| crystal | symmetry | functional | predicted band gap E_g [eV] |
|---|---|---|---|
| Pd₄NiCo₄ | C2/m | ML-r2SCAN meta-GGA | 0.00 |
| FeCa₁₁C₂₄ | C2/m | ML-r2SCANh | 1.83 |